Output of a DFT surrogate for real and hypothetical materials (not calculations)

- crystalline CuWN2 on amorphous ZrO2: ML-r2SCAN (remark: a learned potential made the glass) unrelaxed work of separation 1.95 J/m²
- interface between Hf<sub>3</sub>Be and amorphous ZrO<sub>2</sub>, with 4.5 interfacial O atoms per nm²: ML-r2SCAN (remark: a learned potential made the glass) unrelaxed work of separation 3.96 J/m²
- interface between AuTc and amorphous Al<sub>2</sub>O<sub>3</sub>, with 7 interfacial O atoms per nm²: ML-r2SCAN (remark: a learned potential made the glass) unrelaxed work of separation 2.07 J/m²
- interface between IrSn and amorphous Al<sub>2</sub>O<sub>3</sub>: ML-r2SCAN (remark: a learned potential made the glass) unrelaxed work of separation 0.52 J/m²
- interface between crystalline IrNb and amorphous HfO<sub>2</sub>, with 7 interfacial O atoms per nm²: ML-r2SCAN (remark: a learned potential made the glass) unrelaxed work of separation 3.63 J/m²
- crystalline W3Mg on amorphous Al2O3 with 4.5 O/nm² between them: ML-r2SCAN (remark: a learned potential made the glass) unrelaxed work of separation 2.42 J/m²
- interface between FeRu and amorphous HfO<sub>2</sub>, with 2 interfacial O atoms per nm²: ML-r2SCAN (remark: a learned potential made the glass) unrelaxed work of separation 2.21 J/m²
- interface between Pd<sub>3</sub>Mg and amorphous ZrO<sub>2</sub>, with 2 interfacial O atoms per nm²: ML-r2SCAN (remark: a learned potential made the glass) unrelaxed work of separation 2.71 J/m²
- Ni3Tc on amorphous Al2O3: ML-r2SCAN (remark: a learned potential made the glass) unrelaxed work of separation 1.54 J/m²
- interface between Hf<sub>3</sub>Ni and amorphous Al<sub>2</sub>O<sub>3</sub>, with 7 interfacial O atoms per nm²: ML-r2SCAN (remark: a learned potential made the glass) unrelaxed work of separation 2.94 J/m²
- interface between RhMo and amorphous HfO<sub>2</sub>: ML-r2SCAN (remark: a learned potential made the glass) unrelaxed work of separation 2.41 J/m²
- interface between crystalline PtC and amorphous HfO<sub>2</sub>: ML-r2SCAN (remark: a learned potential made the glass) unrelaxed work of separation 1.87 J/m²
- interface between largely disordered HfPb and amorphous HfO<sub>2</sub>, with 7 interfacial O atoms per nm²: ML-r2SCAN (remark: a learned potential made the glass) unrelaxed work of separation 3.80 J/m²
- interface between ReTc and amorphous SiO<sub>2</sub>: ML-r2SCAN (remark: a learned potential made the glass) unrelaxed work of separation 1.42 J/m²
- Al3Sr on amorphous SiO2: ML-r2SCAN (remark: a learned potential made the glass) unrelaxed work of separation 1.61 J/m²
- interface between crystalline WZr and amorphous Al<sub>2</sub>O<sub>3</sub>, with 2 interfacial O atoms per nm²: ML-r2SCAN (remark: a learned potential made the glass) unrelaxed work of separation 3.28 J/m²
- interface between Mo<sub>3</sub>Sc and amorphous ZrO<sub>2</sub>: ML-r2SCAN (remark: a learned potential made the glass) unrelaxed work of separation 3.87 J/m²
- crystalline PdC on amorphous Al2O3: ML-r2SCAN (remark: a learned potential made the glass) unrelaxed work of separation 1.30 J/m²
- interface between LaSc and amorphous Al<sub>2</sub>O<sub>3</sub>: ML-r2SCAN (remark: a learned potential made the glass) unrelaxed work of separation 3.60 J/m²
- interface between crystalline Ga and amorphous Al<sub>2</sub>O<sub>3</sub>: ML-r2SCAN (remark: a learned potential made the glass) unrelaxed work of separation 0.62 J/m²
- interface between crystalline RuW and amorphous Al<sub>2</sub>O<sub>3</sub>, with 7 interfacial O atoms per nm²: ML-r2SCAN (remark: a learned potential made the glass) unrelaxed work of separation 1.69 J/m²
- interface between HfPd and amorphous HfO<sub>2</sub>: ML-r2SCAN (remark: a learned potential made the glass) unrelaxed work of separation 3.28 J/m²
- interface between crystalline RuFe and amorphous Al<sub>2</sub>O<sub>3</sub>: ML-r2SCAN (remark: a learned potential made the glass) unrelaxed work of separation 1.72 J/m²
- interface between SbW and amorphous HfSiO<sub>4</sub>: ML-r2SCAN (remark: a learned potential made the glass) unrelaxed work of separation 0.11 J/m²